A fitted model's guesses (not first-principles results)

According to ML-r²SCAN, a RuTa/ZrO2 gate stack, interfacial oxygen 4.5 nm⁻² (remark: a learned potential made the glass) has an unrelaxed W_sep of 3.53 J/m2. According to ML-r²SCAN, a PdAl/Al2O3 gate stack (remark: a learned potential made the glass) has an unrelaxed W_sep of 1.38 J/m2. At the ML-r²SCAN level, a crystalline Nb3WC4/HfSiO4 gate stack (remark: a learned potential made the glass) shows an unrelaxed W_sep of 0.99 J/m2. According to ML-r²SCAN, a Mn3Ir/HfO2 gate stack, interfacial oxygen 7 nm⁻² (remark: a learned potential made the glass) has an unrelaxed W_sep of 2.78 J/m2. According to ML-r²SCAN, a crystalline Nb3Mo/SiO2 gate stack (remark: a learned potential made the glass) has an unrelaxed W_sep of 2.20 J/m2. At the ML-r²SCAN level, largely disordered BeHf on amorphous HfO2 (remark: a learned potential made the glass) shows an unrelaxed W_sep of 4.09 J/m2. At the ML-r²SCAN level, largely disordered Ag3Ru on amorphous SiO2 (remark: a learned potential made the glass) shows an unrelaxed W_sep of 0.41 J/m2. According to ML-r²SCAN, a crystalline TaHfN2/HfO2 gate stack (remark: a learned potential made the glass) has an unrelaxed W_sep of 1.35 J/m2.